## hexagonal BaCa6Mg6 (P-6m2)
ML-r2SCAN meta-GGA results
E_form: -0.03 eV per atom

## orthorhombic AgMgAlTe3 (C2221)
ML-r2SCAN meta-GGA results
bulk modulus: 43.1 GPa

## perovskite TbScO3
ML-r2SCAN meta-GGA results
bulk modulus: 181 GPa

## 2L-SnGeS
ML-r2SCAN+rVV10 results
remark: this method failed a lab check
work of separation W_sep: 0.346 J m-2

## tetragonal AgInSi2As4 (I-4)
ML-HSE06 hybrid DFT results
estimated bandgap energy: 0.98 eV

## rhombohedral Ca2Cd2P2Se (R-3m)
ML-r2SCAN meta-GGA results
clamped-ion dielectric permittivity ε(∞): 7.79

## orthorhombic Cs2ZnGaF7 (Imma), neutral missing fluorine atom, F-rich conditions
ML-r2SCAN meta-GGA results
E_form: 5.38 eV

## trigonal LiPaUO6 (P3112), neutral missing oxygen atom, O-rich conditions
ML-r2SCAN meta-GGA results
E_form: 3.55 eV

## triclinic Mn2ZrSe4 (P-1)
ML-r2SCAN meta-GGA results
estimated bandgap energy: 0.44 eV

## amorphous Zr63Hf22Ga15 oxide
ML-r2SCAN with HSE06's shift results
remark: a learned potential made the glass; this method failed a lab check
estimated E_g (Tauc): 5.15 eV

## amorphous Ge0.26Te0.16S0.58
an ML model of a learned potential results
mass per unit volume: 3.07 g cm⁻³

## CoAl(110)/MgO(110) interface
ML-r2SCAN+rVV10 with HSE06 band edges results
n-type Schottky barrier: 2.89 eV